Estimated by a model fitted to DFT

We ran ML-estimated HSE06 on the Ta$_{\mathrm{Hf}}$-Ti$_{\mathrm{Hf}}$ complex in monoclinic hafnium oxide and found that its binding energy E$_b$ (Ta$_{\mathrm{Hf}}$[0] + Ti$_{\mathrm{Hf}}$[-] → (Ta$_{\mathrm{Hf}}$-Ti$_{\mathrm{Hf}}$)[-], positive means attraction) is 0.12 eV.
We ran surrogate HSE06 on interstitial vanadium diffusion in silicon carbide (SiC) (F-43m) (3C, +3 charge state) and found that its migration barrier is 2.94 eV.
We ran surrogate HSE06 on the S$_{\mathrm{Ge}}$-Li$_{\mathrm{i}}$ complex in germanium (Ge) and found that its binding energy E$_b$ (E$_F$ = E$_v$ + E$_g$/2, positive means attraction) is 0.53 eV.
We ran estimated HSE06 on the Re$_{\mathrm{W}}$-Co$_{\mathrm{i}}$ complex in 2H-tungsten diselenide and found that its binding energy E$_b$ (Re$_{\mathrm{W}}$[0] + Co$_{\mathrm{i}}$[+] → (Re$_{\mathrm{W}}$-Co$_{\mathrm{i}}$)[+], positive means attraction) is 0.03 eV.